At the ML-r²SCAN level, a (01-12)-oriented surface of Zr$_7$B$_3$ (R-3m) shows a work function of 3.40 eV.

According to ML-r2SCAN+D3, amorphous Ge22Si15S45Se18 (remark: a learned potential made the glass) has a formation energy of -0.39 eV/atom.

According to ML-r2SCAN+rVV10, a film of Cu$_2$CdSnTe$_4$(001) on InSb(110) (remark: this method failed a lab check) has a work of separation of 0.47 J/m².

At the ML model of a dielectric-dependent hybrid+SOC level, a NaNb$_{0.75}$Ta$_{0.25}$O$_3$/PbSnO$_3$ heterostructure, strained to BaTiO$_3$ (001) (remark: this method failed a lab check) shows an electron barrier from the first layer into the second of 0.32 eV.

At the ML model of the study of a defect (r2SCAN, against HSE06's band edges) level, interstitial H in YGa7N8 (P42/mmc) (remark: further charges may be stable) shows a defect's formation energy in mid-gap, under the growth that favours it of 0.28 eV.

At the ML-r2SCAN+rVV10 with HSE06 band edges level, MgAg(110)/BaCu$_2$Se$_2$(100) (remark: this method failed a lab check) shows an electron barrier of 0.81 eV.

According to ML-r2SCAN with HSE06 band edges, a HfNi$_2$Ga/InGaP$_2$(001) Schottky junction (remark: this method failed a lab check) has an electron barrier of 0.70 eV.

At the ML-HSE06 level, a (1 0 0)-oriented surface of ZrHfS$_4$ (C2/m) (from the bulk band edges) shows an ionization energy of 6.88 eV.

At the ML-r2SCAN+rVV10 level, a (20-21)-oriented surface of Ca$_2$Ti (P-3m1) shows a surface energy of 0.65 J/m2.

According to ML-HSE06, C2H8MnN10 (P21) has an electronic permittivity of 2.80.

At the ML-HSE06+SOC level, a Mg$_{0.5}$Hg$_{0.5}$Se/ZnTe heterostructure, strained to ZnTe (001) (remark: this method failed a lab check) shows an electron barrier from the first layer into the second of 1.43 eV.

According to ML-r²SCAN, a (1 1 0)-oriented surface of Fe$_{20}$Ga$_{12}$Ce$_5$Ge$_8$ (Imm2) has a work function of 3.97 eV.